Learned estimates of DFT results (not first-principles results).

We ran ML-r²SCAN on MoMnC in No. 14 and found that its bulk modulus of elasticity is 199 GPa.